Estimated by a model fitted to DFT

Calculations on bcc K(110) deposited on orthorhombic Cu2GeTe3(101) with ML-r2SCAN+rVV10 yield a work of separation W_sep of 0.91 J/m^2. With ML-r2SCAN+rVV10, we obtain for trigonal AgScSe2(10-10) deposited on tetragonal Bi2OS2(001) a work of separation W_sep of 0.49 J/m^2. Calculations on orthorhombic Ba3P4(010) deposited on orthorhombic SrSnO3(001) with ML-r2SCAN+rVV10 yield a work of separation W_sep of 1.3 J/m^2. Calculations on MoSi2-type TaNi2(110) deposited on bcc Nb(110) with ML-r2SCAN+rVV10 yield a work of separation W_sep of 4.49 J/m^2. Calculations on orthorhombic ZnSiN2(010) deposited on cubic ScN(100) with ML-r2SCAN+rVV10 yield a work of separation W_sep of 1.27 J/m^2. With ML-r2SCAN+rVV10, we obtain for cubic PtSn2(111) deposited on rhombohedral RbTbS2(10-14) (remark: this method failed a lab check: work of separation) a work of separation W_sep of 0.54 J/m^2. Calculations on Fd-3m ZrW2(110) on Fm-3m PrN(100) with ML-r2SCAN+rVV10 (remark: this method failed a lab check: work of separation) yield a work of separation W_sep of 2.9 J/m^2. With ML-r2SCAN+rVV10, we obtain for hexagonal Ta4AlC3(0001) deposited on hexagonal TaSi2(0001) a work of separation W_sep of 5.01 J/m^2. Calculations on hexagonal ZnS(0001)A deposited on hexagonal SrCuAs(0001) with ML-r2SCAN+rVV10 yield a work of separation W_sep of 0.81 J/m^2. With ML-r2SCAN+rVV10, we obtain for cubic AuZn(110) deposited on hexagonal MoS2(0001) (remark: this method failed a lab check: work of separation) a work of separation W_sep of 0.52 J/m^2. With ML-r2SCAN+rVV10, we obtain for orthorhombic Rh2O3(001) deposited on monoclinic SrBi2O4(100) a work of separation W_sep of 0.77 J/m^2. Calculations on the AlN(10−10) (wurtzite type)–Ir(001) interface with ML-r2SCAN+rVV10 (remark: this method failed its lab check) yield a work of separation W_sep of 3.36 J/m^2. With ML-r2SCAN+rVV10, we obtain for tetragonal TaO2(100) deposited on β′-NbRu(101) a work of separation W_sep of 2.27 J/m^2. Calculations on hexagonal GaN(10-10) deposited on tetragonal SnO(001) with ML-r2SCAN+rVV10 yield a work of separation W_sep of 0.56 J/m^2. Calculations on α-W(111) deposited on trigonal Er2O2Se(0001) with ML-r2SCAN+rVV10 (remark: this method failed a lab check: work of separation) yield a work of separation W_sep of 2.14 J/m^2. Calculations on hexagonal Tm(0001) deposited on rhombohedral Sb2Te3(0001) with ML-r2SCAN+rVV10 (remark: this method failed a lab check: work of separation) yield a work of separation W_sep of 1.91 J/m^2. Calculations on face-centered cubic Ag(111) deposited on trigonal BaZnO2(0001) with ML-r2SCAN+rVV10 (remark: this method failed a lab check: work of separation) yield a work of separation W_sep of 0.72 J/m^2. With ML-r2SCAN+rVV10, we obtain for Pm-3m TbHg(100) on R-3m PdCoO2(0001) a work of separation W_sep of 5.34 J/m^2. Calculations on tetragonal Ta2B(101) deposited on orthorhombic CaNb2O4(010) with ML-r2SCAN+rVV10 (remark: this method failed a lab check: work of separation) yield a work of separation W_sep of 1.13 J/m^2. With ML-r2SCAN+rVV10, we obtain for I41/a CaZnF4(101) on P21/m PbTi3O7(001) a work of separation W_sep of 0.88 J/m^2. Calculations on tetragonal Nb5Si3(100) deposited on hexagonal Ho(10-10) with ML-r2SCAN+rVV10 yield a work of separation W_sep of 3.34 J/m^2. Calculations on cubic La2Hf2O7(110) deposited on cubic BeSe(110) with ML-r2SCAN+rVV10 yield a work of separation W_sep of 1.06 J/m^2. Calculations on hcp Lu(10-11) deposited on 413 MAX phase AlTi4N3(0001) with ML-r2SCAN+rVV10 yield a work of separation W_sep of 3.41 J/m^2. Calculations on Pm-3m YbPd(110) on P-3m1 PdTe2(0001) with ML-r2SCAN+rVV10 yield a work of separation W_sep of 1.98 J/m^2.